Estimated by a model fitted to DFT

| Formula | Functional | Remark | Work of separation W$_{sep}$ [J/m²] |
|---|---|---|---|
| film of cubic Sc$_3$InN(100) on cubic LaMg$_2$(100) | ML-predicted r²SCAN+rVV10 | - | 1.92 |
| Fm-3m LaSe(100) on I4/mmm BaO2(001) | ML-predicted r²SCAN+rVV10 | this method failed a lab check: work of separation | 0.89 |
| film of cubic YMg(100) on monoclinic Ni$_3$Sn$_4$(001) | ML-predicted r²SCAN+rVV10 | - | 2.54 |
| film of cubic TaN(100) on tetragonal Zr$_2$Si(101) | ML-predicted r²SCAN+rVV10 | - | 2.52 |